ML-r2SCAN+rVV10 predicts that monoclinic RbTlSe3 [#14] (300 K) has a heat-capacity-weighted anharmonic phonon linewidth as a percentage of frequency of 6.47.